Learned estimates of DFT results.

At the ML-r2SCAN level, Ba8AuSn2 in C2/m shows a resistivity–mean free path product along the worst axis of 125 ×10⁻¹⁶ Ω m².

At the ML-r2SCAN level, Pd₁₂Cu₃Al in P4/mmm shows a resistivity–mean free path product along the worst axis of 9.2 ×10⁻¹⁶ Ω m².

According to ML-r2SCAN, ZrIr₅Al₄ in P4/mmm has a resistivity–mean free path product along the worst axis of 18.9 ×10⁻¹⁶ Ω m².

At the ML-r2SCAN level, SmCu₂Si₂ in I4/mmm shows a resistivity–mean free path product along the worst axis of 16.6 ×10⁻¹⁶ Ω m².

At the ML-r2SCAN level, CoIn4 in Cmmm shows a resistivity–mean free path product along the worst axis of 22.2 ×10⁻¹⁶ Ω m².

According to ML-r2SCAN+rVV10, Ta₂NiSe₆ in P3̄m1 has a resistivity–mean free path product along the worst axis of 368 ×10⁻¹⁶ Ω m².

At the ML-r2SCAN level, CaPr₂ScAl₁₂Co₂Pd₂ in R3m shows a resistivity–mean free path product along the worst axis of 35.2 ×10⁻¹⁶ Ω m².

According to ML-r2SCAN, ScTaCu₄In₂ in P4/mmm has a resistivity–mean free path product along the worst axis of 20.3 ×10⁻¹⁶ Ω m².

According to ML-r2SCAN, TaAl₅GeWAu₅ in Cmm2 has a resistivity–mean free path product along the worst axis of 42.0 ×10⁻¹⁶ Ω m².

At the ML-r2SCAN level, HfCo16Ag7Ge8 in P21/m shows a resistivity–mean free path product along the worst axis of 43.5 ×10⁻¹⁶ Ω m².

According to ML-r2SCAN, La₂Fe₃Ga₂ in Cmcm has a resistivity–mean free path product along the worst axis of 47.3 ×10⁻¹⁶ Ω m².

According to ML-r2SCAN, FeNiAsP in P1̄ has a resistivity–mean free path product along the worst axis of 38.4 ×10⁻¹⁶ Ω m².